Estimated by a model fitted to DFT

According to surrogate r²SCAN+rVV10, P42/nmc ZrO2(100) on Pbcn Rh2S3(001) has a work per unit area to separate the interface into two free surfaces of 0.83 J m⁻².